Estimates, from a fitted model

ML-estimated bandgap [eV]:
Al3AsH14 5.74
Bi<sub>0.5</sub>Nb<sub>0.5</sub>MnO<sub>3</sub> 2.06
ZnAl2Se2S1.4O0.6 [R-3m] 3.37
Sc<sub>0.05</sub>Cr<sub>0.95</sub>GeTe<sub>3</sub> 0.37
ZnMg2S5 3.03
orthorhombic BaCuDyS<sub>3</sub> [Pnma, #62] 2.32
B<sub>2</sub>BaK<sub>3</sub>PS<sub>8</sub> 3.36
AlSr<sub>2</sub>TaTe<sub>6</sub> 0.70
Br<sub>3</sub>La<sub>2</sub>N 3.74
Mg2Si2As3P 1.91
Li<sub>2</sub>Nd<sub>4</sub>O<sub>7</sub> 4.69
FeGe<sub>4</sub>P<sub>3.92</sub>O<sub>0.08</sub> 0.92
AlLiO<sub>8</sub>S<sub>2</sub> 8.45
monoclinic ordered Ge<sub>0.5</sub>Sn<sub>0.5</sub>Te<sub>2</sub> [P2/m, #10] 0.27
tetragonal AsBOZn [P4/nmm, #129] 2.00
Mg<sub>0.2</sub>Fe<sub>2.8</sub>O<sub>4</sub> 1.97
Sn0.29Ge0.71Se 1.00
GeS<sub>0.92</sub>Se<sub>0.08</sub> 1.56
SiHg2Se4 1.61
Cs<sub>2</sub>RbBaCl<sub>0.48</sub>F<sub>5.52</sub> 7.50
Cr<sub>1.95</sub>Sc<sub>0.05</sub>Se<sub>3</sub> 0.69
AsBaLi 1.31
Ba<sub>3</sub>O<sub>11</sub>RbV<sub>3</sub> 3.19
CsInMo<sub>2</sub>S<sub>10</sub>Sn<sub>2</sub> 1.61